Surrogate-model predictions

When Ti on Zn's site next to interstitial F in crystalline InGaZnO4, with Ga and Zn ordered in rows is calculated with estimated HSE06, the binding energy (attraction positive) for Ti_Zn(+2) + F_i(-1) → Ti_Zn–F_i(+1) is 0.95 eV.
When the nearest-neighbour pair of N at a site normally held by O and Ta at a site normally held by Al in α-Al2O3 is calculated with estimated HSE06, the energy released by the reaction N_O(-1) + Ta_Al(+2) → N_O–Ta_Al(+1) is 1.96 eV.
When interstitial H next to interstitial Ni in m-ZrO2 is calculated with ML-predicted HSE06, the energy released by the reaction H_i(-1) + Ni_i(0) → H_i–Ni_i(-1) is 0.45 eV.
We ran ML-estimated HSE06 on an arsenic atom occupying an oxygen site paired with germanium in place of one zinc atom in wurtzite ZnO in P63mc and found that its binding energy with pair and constituents neutral is 2.55 eV.
We ran surrogate HSE06 on the Fe_Hf-In_Zr pair in HfZrO4 in Pc (an ordered alloy) and found that its binding energy (positive if they attract) (between neutral defects) is 0.46 eV.
When the 1NN complex of Ga substituting for Ge with substitutional Ta on the Ge site in hexagonal GeO2 is calculated with ML-estimated HSE06, the binding energy (positive if they attract) (Fermi level at mid-gap) is 0.9 eV.
We ran ML-HSE06 on Lu on Hf's site next to Ta on Hf's site in polar orthorhombic HfO2 in Pca21 and found that its equilibrium binding energy at mid-gap is 0.26 eV.
When a nearest-neighbor pair of a Na atom at an interstitial site and P in place of one O atom in alpha-quartz SiO2 is calculated with estimated HSE06 (remark: shallow levels aren't counted), the +3/+2 thermodynamic level (from VBM) is 0.57 eV.
When Ga at a site normally held by Ca paired with the F monovacancy at nearest-neighbour distance in fluorite CaF2 is calculated with ML-HSE06, the fixed-charge binding energy (q = +2) is -0.18 eV.
We ran estimated HSE06 on the first-neighbour pair formed by one Ni atom in an interstitial position and S at a site normally held by Te in zinc-blende ZnTe (remark: shallow levels aren't counted) and found that its transition level above valence band (+1/0) is 0.47 eV.
When the +3 state of W on interstitial sites in GaAs (zinc-blende) is calculated with ML-HSE06, the activation energy for migration is 1.79 eV.
When interstitial hafnium diffusion in YOF in R-3m (rhombohedral, charge +2) is calculated with estimated r2SCAN, the migration enthalpy is 1.88 eV.
When the +1 state of Mn(i) in TiO2 (anatase) is calculated with ML-predicted HSE06, the migration energy is 0.93 eV.
We ran estimated r2SCAN on interstitial I atoms with charge -1 in ZrSiO4 in I41/amd (zircon-type) and found that its migration enthalpy is 0.24 eV.
When the Li_Be-Co_i pair in wurtzite BeO in P63mc is calculated with estimated HSE06, the fixed-charge binding energy for Li_Be(0) + Co_i(+2) → Li_Be–Co_i(+2) is 2.34 eV.
When the interstitial As atom carrying total charge +1 in rock-salt MgO is calculated with ML-predicted HSE06, the diffusion barrier is 1.17 eV.
We ran ML-HSE06 on S on As's site next to a vacancy of B in cubic BAs in F-43m and found that its binding energy (Fermi level at mid-gap) is 2.04 eV.
We ran ML-estimated HSE06 on a chromium interstitial paired with a H_i interstitial in wurtzite AlN and found that its binding energy (positive if they attract) (Cr_i(+2) + H_i(+1) → Cr_i–H_i(+3)) is -0.83 eV.
We ran ML-estimated HSE06 on a nearest-neighbor pair of gallium replacing a silicon atom and iron in place of one silicon atom in beta-Si3N4 (remark: shallow levels aren't counted) and found that its E_C − ε(-2/-3) is 1.19 eV.
We ran ML-estimated HSE06 on C on La's site next to Si on La's site in hexagonal La2O3 in P-3m1 (remark: shallow levels aren't counted) and found that its distance of the 0/-2 level below the conduction band is 1.32 eV.
When B on C's site next to Bi on C's site in C in Fd-3m is calculated with ML-estimated HSE06, the pair binding energy (B_C(-1) + Bi_C(0) → B_C–Bi_C(-1)) is 0.24 eV.
We ran surrogate HSE06 on substitutional La on the Sc site next to Sc on the O sublattice in bixbyite Sc2O3 (remark: shallow levels aren't counted) and found that its 0/-1 ionization level above the VBM is 4.4 eV.
We ran surrogate HSE06 on a nearest-neighbor pair of a K_i interstitial and Al substituting for Ga in wurtzite GaN and found that its binding energy of the +1 complex is 0.05 eV.
When a single O vacancy next to one Ti atom in place of a host Cu atom in Cu2O in Pn-3m is calculated with ML-predicted HSE06, the binding energy for E_F pinned at the valence band's top is -0.01 eV.
When Ge_Ti + V_Ti complex in TiC in Fm-3m (rock-salt) is calculated with ML-r2SCAN, the diffusion barrier is 4.38 eV.
We ran ML-predicted HSE06 on S_Se–V_Se pair with charge 0 in ZnSe (zinc-blende) and found that its migration enthalpy is 2.33 eV.
We ran ML-HSE06 on a single P atom replacing In with one Zn atom in place of a host In atom as its nearest neighbour in bixbyite In2O3 (remark: shallow levels aren't counted) and found that its (+2/+1) level measured from the valence band maximum is 0.5 eV.
When a nearest-neighbor pair of a manganese atom at an interstitial site and aluminum at a silicon site in 4H-SiC in P63mc is calculated with ML-estimated HSE06, the binding energy (positive if they attract) (between neutral defects) is 2.75 eV.
We ran ML-estimated HSE06 on the F_O-Ti_Si complex in Si2N2O in Cmc21 (remark: shallow levels aren't counted) and found that its ε(-2/-3) − E_V is 6.35 eV.
When Pt on Si's site next to a vacancy of Ge in SiGe, ordered as zinc blende (the real alloy is random) is calculated with ML-predicted HSE06 (remark: shallow levels aren't counted), the 0/-1 thermodynamic level below the CBM is 0.68 eV.
We ran surrogate r2SCAN on P(C) diffusing via V(C) in TaC (rock-salt) and found that its migration barrier is 3.77 eV.
When a H_i interstitial beside W at a B site in hexagonal BN is calculated with ML-estimated HSE06, the charge-conserving binding energy for W_B(+1) + H_i(-1) → W_B–H_i(0) is 2.91 eV.